Machine-learning estimates, not calculations

compound & functional & remark & work of separation [J/m²] \\
\hline
monoclinic LaTaO4(001) on monoclinic Cu2SnS3(010) & ML-predicted r²SCAN+rVV10 & - & 0.91 \\
cubic Ni3Ge(110) on cubic ScAl3(110) & ML-predicted r²SCAN+rVV10 & - & 4.33 \\
face-centered cubic Au(110) on orthorhombic Pd3Te2(010) & ML-predicted r²SCAN+rVV10 & - & 2.04 \\
hexagonal MoTe2(0001) on rhombohedral KLaS2(10-14) & ML-predicted r²SCAN+rVV10 & - & 0.34 \\
wurtzite-stannite Cu2MgSiS4(010) on hexagonal MoSe2(0001) & ML-predicted r²SCAN+rVV10 & - & 0.27 \\
cubic Laves phase NdMg2(111) on γ-Ni(111) & ML-predicted r²SCAN+rVV10 & - & 3.19 \\
body-centered cubic Nb(110) on tetragonal ScPO4(100) & ML-predicted r²SCAN+rVV10 & this method failed a lab check: work of separation & 1.32 \\
cubic TiW(100) [bcc (100)] on cubic Ge(100) & ML-predicted r²SCAN+rVV10 & this method failed a lab check: work of separation & 3.4 \\
orthorhombic InS(100) on cubic PbTiO3(100) & ML-predicted r²SCAN+rVV10 & - & 0.64 \\
L12 ScRh3(110) on Cu3Au-type VIr3(100) & ML-predicted r²SCAN+rVV10 & - & 5.51 \\
orthorhombic Ti9Se2(010) on tetragonal Mo5Si3(100) & ML-predicted r²SCAN+rVV10 & - & 3.21 \\
Fd-3m LaRh2(111) on Fm-3m DyH2(111) & ML-predicted r²SCAN+rVV10 & - & 1.85 \\
trigonal ZrTe2(0001) on hexagonal ScB2(11-20) & ML-predicted r²SCAN+rVV10 & - & 1.09 \\
stannite-type Cu2CdGeTe4(110) on cubic Xe(100) & ML-predicted r²SCAN+rVV10 & - & 0.14 \\
hexagonal V2AlC(10-10) on orthorhombic Cu2GeTe3(010) & ML-predicted r²SCAN+rVV10 & - & 1.08 \\
body-centered cubic Na(100) on orthorhombic YF3(010) & ML-predicted r²SCAN+rVV10 & this method failed a lab check: work of separation & 0.41 \\